an ML model of the study of adsorption in HSE06 (starting from r²SCAN's structures) predicts that the (211) face of IrGe in Imma, orthorhombic has a HSE06 adsorption energy of S of -1.1 eV.
ML-RPBE gives the (310) face of Hf4ZrC5 in I4/m, tetragonal a DFT-RPBE adsorption energy E_ads of H of -0.5 eV.
an ML model of the study of adsorption in HSE06 (starting from r²SCAN's structures) gives the (110) face of Cr5Mo4 in I4/mmm, tetragonal a HSE06 adsorption energy of H of -0.9 eV.
an ML model of the study of adsorption in HSE06 (starting from r²SCAN's structures) predicts that the (10-10) face of AcY2In3O9 in P63, hexagonal has an OH adsorption energy (HSE06) of 1.1 eV.